ML estimates for known or invented materials:

According to ML-r2SCAN meta-GGA, LuCu₃O₂(SeO₃)₂Cl in Pmmn (at 300 K) has a τ_median of heat-conducting phonons of 1.4 ps. According to ML-r²SCAN+rVV10, SbS₂F₆ in P1̄ (at 300 K) has a τ_median of heat-conducting phonons of 3.4 ps. At the ML-r²SCAN+rVV10 level, Ba₂GdInS₅ in Cmc2₁ (at 300 K) shows a τ_median of heat-conducting phonons of 14 ps. According to ML-r2SCAN meta-GGA, Na2LiAs in P63/mmc (at 300 K) has a τ_median of heat-conducting phonons of 3.9 ps. At the ML-r2SCAN meta-GGA level, BaHCrBr3 in R-3 (at 300 K) shows a τ_median of heat-conducting phonons of 5 ps. According to ML-r2SCAN meta-GGA, CaBe₂Sb₂ in P3̄m1 (at 300 K) has a τ_median of heat-conducting phonons of 23 ps. At the ML-r2SCAN meta-GGA level, EuTaO4 in P2/c (at 300 K) shows a τ_median of heat-conducting phonons of 11 ps. According to ML-r2SCAN meta-GGA, Ba₂SnO₂Se₂ in C2/m (at 300 K) has a τ_median of heat-conducting phonons of 10 ps. At the ML-r²SCAN+rVV10 level, ZnGaAlTeS₃ in P1 (at 300 K) shows a τ_median of heat-conducting phonons of 55 ps. According to ML-r²SCAN+rVV10, BaBiBS₄ in C2/m (at 300 K) has a τ_median of heat-conducting phonons of 5 ps. At the ML-r2SCAN meta-GGA level, La₃GdHg₃O₇ in P1 (at 300 K) shows a τ_median of heat-conducting phonons of 14 ps. According to ML-r2SCAN meta-GGA, Rb₄ZrTeMo₆O₂₄ in P31c (at 300 K) has a τ_median of heat-conducting phonons of 1.9 ps. According to ML-r²SCAN+rVV10, Hg3SbSe4Cl in P63mc (at 300 K) has a τ_median of heat-conducting phonons of 13 ps. At the ML-r2SCAN meta-GGA level, ZnNiSi in C2 (at 300 K) shows a τ_median of heat-conducting phonons of 8 ps. According to ML-r²SCAN+U+rVV10, Tm₂Ti₉CuO₂₅ in Ima2 (at 300 K) has a τ_median of heat-conducting phonons of 2.2 ps. At the ML-r²SCAN+rVV10 level, Ba₂ScInS₅ in Cmc2₁ (at 300 K) shows a τ_median of heat-conducting phonons of 13 ps. At the ML-r²SCAN+U level, Al₂Mn₂O₇ in P2₁2₁2 (at 300 K) shows a τ_median of heat-conducting phonons of 13 ps. According to ML-r2SCAN meta-GGA, NiPtS₂ in Pmmm (at 300 K) has a τ_median of heat-conducting phonons of 59 ps. At the ML-r²SCAN+rVV10 level, BiCrSe₃ in P2₁/m (at 300 K) shows a τ_median of heat-conducting phonons of 35 ps. According to ML-r²SCAN+rVV10, TlHg₂BiTe₆I₄ in C2/c (at 300 K) has a τ_median of heat-conducting phonons of 7 ps. At the ML-r2SCAN meta-GGA level, BaCu(GeO3)F2 in P63/m (at 300 K) shows a τ_median of heat-conducting phonons of 7 ps. At the ML-r2SCAN meta-GGA level, RaSr₂MgSi₂O₈ in P3̄m1 (at 300 K) shows a τ_median of heat-conducting phonons of 2.8 ps. According to ML-r2SCAN meta-GGA, RaMn₂N₂ in P2₁ (at 300 K) has a τ_median of heat-conducting phonons of 17 ps. At the ML-r2SCAN meta-GGA level, S₃Ge in P4̄m2 (at 300 K) shows a τ_median of heat-conducting phonons of 11 ps. At the ML-r²SCAN+rVV10 level, InPSeO₃ in P1 (at 300 K) shows a τ_median of heat-conducting phonons of 11 ps. According to ML-r2SCAN meta-GGA, Ba₂ScAlO₅ in R3 (at 300 K) has a τ_median of heat-conducting phonons of 9 ps. At the ML-r2SCAN meta-GGA level, RbCuO in I4/mmm (at 300 K) shows a τ_median of heat-conducting phonons of 10 ps. At the ML-r2SCAN meta-GGA level, CaFe2O4-type SrSc₂O₄ (at 300 K) shows a τ_median of heat-conducting phonons of 7 ps. According to ML-r²SCAN+rVV10, Mg₂Al₂Se₄O in P4/nmm (at 300 K) has a τ_median of heat-conducting phonons of 8 ps. According to ML-r2SCAN meta-GGA, NiCu(CO₃)F₂ in Pbcm (at 300 K) has a τ_median of heat-conducting phonons of 6 ps. At the ML-r²SCAN+rVV10 level, ordered W₀.₂₅Mo₀.₇₅S₀.₅Se₁.₅ in P6̄m2 (at 300 K) shows a τ_median of heat-conducting phonons of 43 ps. At the ML-r2SCAN meta-GGA level, YGaP₆O₁₈ in P2₁ (at 300 K) shows a τ_median of heat-conducting phonons of 3.8 ps.